Values estimated by a neural network for possibly hypothetical materials (not first-principles results).

Sc$_{13}$Os$_{2}$Pb$_{2}$Au$_{3}$ (#62) / ML-r2SCAN+rVV10 / density of states at the Fermi energy 0.65 per eV per atom
amorphous Nb81B11Pb8 oxynitride with 85% N / ML-r2SCAN+rVV10 (remark: a learned potential made the glass) / avg. CN of cations 5.20
CsPTeO$_{6}$ (#149) / ML-r2SCAN / energy offset between the first and second valence bands 0.016 eV
Li$_{5}$Sr$_{9}$(BO$_{3}$)$_{7}$H$_{2}$ (#1) / ML-r2SCAN shifted to the HSE06 gap / refractive-index anisotropy at 589 nm 0.0187
R-3m RbLuSe2(10-14) on P63/mmc La(0001) / ML-r2SCAN+rVV10 / minimum distance across the interface d$_{min}$ 3.04 Å
Ba$_{3}$SrZn$_{2}$BiP$_{3}$ (#82), calculated at 300 K / ML-r2SCAN+rVV10 / κ-weighted median phonon relaxation time 12.5 ps
NaLiNb3AgO9 (C2/c) / ML-r2SCAN shifted to the HSE06 gap / V$_{d}$ 21.3
Ca2MgBiN (P4/mmm) / ML-r2SCAN / rms Fermi velocity ⟨v_F²⟩^(1/2) 4.58 ×10⁵ m/s